Surrogate-model predictions for possibly hypothetical materials

[ML-r2SCAN] La2Pd3Sn5 [Cmc2_1]: electronic DOS at the Fermi energy = 0.34 per eV per atom
[ML-r2SCAN] Pt2AuSn4 [R-3m]: electronic DOS at the Fermi energy = 0.32 per eV per atom
[ML-r2SCAN] Sc6MgCo2 [Immm]: electronic DOS at the Fermi energy = 1.0 per eV per atom
[ML-r2SCAN] HfZrCuSi4 [Cmcm]: electronic DOS at the Fermi energy = 0.24 per eV per atom
[ML-r2SCAN] BaAuZn10 [Pmmm]: electronic DOS at the Fermi energy = 0.32 per eV per atom
[ML-r2SCAN] Y2V2Ge2C [I4/mmm]: electronic DOS at the Fermi energy = 0.46 per eV per atom
[ML-r2SCAN] SbTh6Bi [P4/mmm]: electronic DOS at the Fermi energy = 1.1 per eV per atom
[ML-r2SCAN] Ca2CuSi2NiGe4 [I-4m2]: electronic DOS at the Fermi energy = 0.31 per eV per atom